compound & space group & theory & hydrostatic bulk modulus [GPa] \\
\hline
Y2TaPt4Si3 & Amm2 & ML-DFT-r2SCAN & 173 \\
C13H7CdAlO5 & P-1 & ML-r²SCAN+rVV10 & 19 \\
Ag2O & Pnma & ML-DFT-r2SCAN & 81 \\
InSi18As6 & C2/m & ML-DFT-r2SCAN & 31 \\
CuOsGe & P4/nmm & ML-DFT-r2SCAN & 202 \\
SrAgF3 & Pnma & ML-DFT-r2SCAN & 57 \\
Sc3Ru2RhGa3 & P-62m & ML-DFT-r2SCAN & 132 \\
Ti3H9C3SNO5 & P1 & ML-r²SCAN+rVV10 & 22 \\
Cu2CrSe4 & P-1 & ML-DFT-r2SCAN & 25 \\
Ni2As & P63/mmc & ML-DFT-r2SCAN & 177 \\
Zn2LaSbO6 & P-3 & ML-DFT-r2SCAN & 131 \\
C8H8Li2N4O5Se & P3 & ML-r²SCAN+rVV10 & 20 \\